# Approximate values from a learned model for materials that may not exist

a BaTi0.5Ge0.5O3/K0.5Na0.5NbO3 heterostructure, strained to SrTiO3 (001) was studied in an ML model of a dielectric-dependent hybrid with spin–orbit coupling (remark: this method failed a lab check), where its band offset VBM(BaTi0.5Ge0.5O3) − VBM(K0.5Na0.5NbO3) equals 0.13 eV.